A fitted model's guesses.

## InSSb (Pm, monoclinic), fluorine-on-sulfur substitution (F_S), in the growth environment that most promotes this defect
ML-r²SCAN+rVV10 with HSE06 band edges results
remark: further charges may be stable
formation energy with Fermi level at valence band top (charge -1): 2.2 eV

## Cd₂InNiS₄ (Pmn2₁, orthorhombic), vacancy on the nickel sublattice (V_Ni), in the growth environment that most promotes this defect
ML-r²SCAN with HSE06 band edges results
remark: further charges may be stable
formation energy with Fermi level at valence band top (charge -1): 2.0 eV

## C₃Sc₄ (I4̄3d, cubic), boron-on-carbon substitution (B_C), in the growth environment that most promotes this defect
ML-r²SCAN with HSE06 band edges results
remark: further charges may be stable
formation energy with Fermi level at valence band top (charge -1): 1.6 eV

## P₂PtSi₃ (P1, triclinic), carbon-on-phosphorus substitution (C_P), in the growth environment that most promotes this defect
ML-r²SCAN with HSE06 band edges results
remark: further charges may be stable
formation energy with Fermi level at valence band top (charge -1): 2.2 eV

## Sc2SnS5 (Fddd), Sn vacancy, in the growth that favours it most
ML-r²SCAN with HSE06 band edges results
remark: further charges may be stable
formation energy with Fermi level at valence band top (charge -1): 3.6 eV

## ordered In₀.₂₅Al₀.₇₅As (P4̄3m, cubic), arsenic on the indium site (As_In), in the growth environment that most promotes this defect
ML-r²SCAN+rVV10 with HSE06 band edges results
remark: further charges may be stable
formation energy with Fermi level at valence band top (charge -1): 3.6 eV

## YSc3Se6 (P21/m), Mn on Sc's site, in the growth that favours it most
ML-r²SCAN with HSE06 band edges results
remark: further charges may be stable
formation energy with Fermi level at valence band top (charge -1): 0.7 eV

## Cd₂NiP₆ (P1̄, triclinic), silicon-on-phosphorus substitution (Si_P), in the growth environment that most promotes this defect
ML-r²SCAN with HSE06 band edges results
remark: further charges may be stable
formation energy with Fermi level at valence band top (charge -1): 1.4 eV